- Cd0.3125Mg0.6875S0.8125Se0.1875/Ge interface on Si0.75Ge0.25(110): ML-HSE06+SOC (remark: this method failed a lab check) conduction band step from Cd0.3125Mg0.6875S0.8125Se0.1875 to Ge -0.06 eV
- In0.6875Ga0.3125As0.5P0.5/In0.25Ga0.75As0.5P0.5 interface on AlP0.375Sb0.625(110): ML-HSE06+SOC (remark: this method failed a lab check) conduction band step from In0.6875Ga0.3125As0.5P0.5 to In0.25Ga0.75As0.5P0.5 0.01 eV
- In0.4375Ga0.5625As/Si0.78125Ge0.21875 interface on Ge(110): ML-HSE06+SOC (remark: this method failed a lab check) conduction band step from In0.4375Ga0.5625As to Si0.78125Ge0.21875 -0.01 eV
- Mg0.25Zn0.75O/Al0.125Ga0.875N on GaN(10−10): ML-HSE06+SOC (remark: this method failed a lab check) conduction band step from Mg0.25Zn0.75O to Al0.125Ga0.875N 0.16 eV
- GaAs0.9375P0.0625/GaAs interface on Al0.6875Ga0.3125P(001): ML-HSE06+SOC (remark: this method failed a lab check) conduction band step from GaAs0.9375P0.0625 to GaAs -0.04 eV
- MgSe0.1875Te0.8125/Hg0.625Zn0.375S interface on GaSb(001): ML-HSE06+SOC (remark: this method failed a lab check) conduction band step from MgSe0.1875Te0.8125 to Hg0.625Zn0.375S -1.58 eV
- In0.375Al0.625As0.6875P0.3125/In0.25Al0.375Ga0.375As0.375P0.625 on GaAs(001): ML-HSE06+SOC (remark: this method failed a lab check) conduction band step from In0.375Al0.625As0.6875P0.3125 to In0.25Al0.375Ga0.375As0.375P0.625 0.04 eV
- In0.125Ga0.875As0.125P0.875/In0.875Ga0.125P interface on InP(001): ML-HSE06+SOC (remark: this method failed a lab check) conduction band step from In0.125Ga0.875As0.125P0.875 to In0.875Ga0.125P -0.13 eV
- Hg0.25Mg0.75S0.6875Te0.3125/Zn0.625Cd0.375S0.0625Se0.625Te0.3125 interface on GaSb(001): ML-HSE06+SOC (remark: this method failed a lab check) conduction band step from Hg0.25Mg0.75S0.6875Te0.3125 to Zn0.625Cd0.375S0.0625Se0.625Te0.3125 -0.01 eV
- GaAs0.625Sb0.375/Hg0.5625Cd0.4375S0.4375Se0.5625 interface on In0.625Al0.375As(001): ML-HSE06+SOC (remark: this method failed a lab check) conduction band step from GaAs0.625Sb0.375 to Hg0.5625Cd0.4375S0.4375Se0.5625 -0.81 eV
- In0.25Al0.4375Ga0.3125N/Al0.3125Ga0.6875N on Al0.25Ga0.75N(0001): ML-HSE06+SOC (remark: this method failed a lab check) conduction band step from In0.25Al0.4375Ga0.3125N to Al0.3125Ga0.6875N 0.60 eV
- GaAs0.4375P0.375Sb0.1875/Si interface on Si0.71875Ge0.28125(001): ML-HSE06+SOC (remark: this method failed a lab check) conduction band step from GaAs0.4375P0.375Sb0.1875 to Si -0.59 eV
- GaAs0.875P0.125/Al0.375Ga0.625P on Al0.375Ga0.625P(001): ML-HSE06+SOC (remark: this method failed a lab check) conduction band step from GaAs0.875P0.125 to Al0.375Ga0.625P -0.19 eV
- In0.125Al0.125Ga0.75As/GaAs on InP(001): ML-HSE06+SOC (remark: this method failed a lab check) conduction band step from In0.125Al0.125Ga0.75As to GaAs -0.01 eV
- In0.625Al0.0625Ga0.3125As0.8125Sb0.1875/InP on GaAs0.9375Sb0.0625(001): ML-HSE06+SOC (remark: this method failed a lab check) conduction band step from In0.625Al0.0625Ga0.3125As0.8125Sb0.1875 to InP 0.21 eV
- In0.0625Ga0.9375P/In0.125Al0.6875Ga0.1875As interface on GaAs0.1875P0.8125(001): ML-HSE06+SOC (remark: this method failed a lab check) conduction band step from In0.0625Ga0.9375P to In0.125Al0.6875Ga0.1875As -0.33 eV
- In0.375Ga0.625As0.8125Sb0.1875/In0.875Al0.125As interface on GaAs(001): ML-HSE06+SOC (remark: this method failed a lab check) conduction band step from In0.375Ga0.625As0.8125Sb0.1875 to In0.875Al0.125As -0.14 eV
- Si0.09375Ge0.90625/Zn0.1875Mg0.8125S0.9375Te0.0625 interface on Ge(110): ML-HSE06+SOC (remark: this method failed a lab check) conduction band step from Si0.09375Ge0.90625 to Zn0.1875Mg0.8125S0.9375Te0.0625 0.35 eV
- In0.5625Ga0.4375As0.9375P0.0625/AlAs0.5625Sb0.4375 interface on InP(001): ML-HSE06+SOC (remark: this method failed a lab check) conduction band step from In0.5625Ga0.4375As0.9375P0.0625 to AlAs0.5625Sb0.4375 0.84 eV
- In0.25Al0.75As/Si interface on Si(001): ML-HSE06+SOC (remark: this method failed a lab check) conduction band step from In0.25Al0.75As to Si -0.20 eV
- MgS0.1875Te0.8125/Hg0.0625Mg0.9375Te on CdTe(110): ML-HSE06+SOC (remark: this method failed a lab check) conduction band step from MgS0.1875Te0.8125 to Hg0.0625Mg0.9375Te 0.19 eV
- In0.8125Ga0.1875As/Al0.75Ga0.25As0.6875Sb0.3125 on InAs(001): ML-HSE06+SOC (remark: this method failed a lab check) conduction band step from In0.8125Ga0.1875As to Al0.75Ga0.25As0.6875Sb0.3125 0.99 eV
- In0.5625Ga0.4375As/In0.75Ga0.25As0.875Sb0.125 interface on GaSb(001): ML-HSE06+SOC (remark: this method failed a lab check) conduction band step from In0.5625Ga0.4375As to In0.75Ga0.25As0.875Sb0.125 -0.03 eV
- AlSb/Al0.625Ga0.375As0.5625Sb0.4375 interface on InAs(110): ML-HSE06+SOC (remark: this method failed a lab check) conduction band step from AlSb to Al0.625Ga0.375As0.5625Sb0.4375 -0.41 eV